# ML estimates (not calculations)

1. glassy Ga–Ge–Te–Se (10 at.% Ga, 33 at.% Ge, 40 at.% Te and 17 at.% Se): ML-HSE06 (remark: a learned potential made the glass) predicted band gap Eg excluding band-tail states 1.47 eV
2. ReCs3H8 (space group I-42m), (001)-oriented surface, from the bulk band edges: ML-HSE06 ionization potential (IP) 3.43 eV
3. ReSi on AlN(0001): ML-r²SCAN energy per unit interface area 2.33 J m⁻²
4. P63/mmc BN(0001) on P63mc BeO(10-10): ML-r2SCAN+rVV10 with HSE06 band edges barrier height for holes going from BN to BeO 1.84 eV